Surrogate-model predictions for known or invented materials (not simulated directly)

ML-r²SCAN+U gives Cd₄Ca₄O₁₅F (I4mm, No. 107) a predicted band gap of 0.4 eV.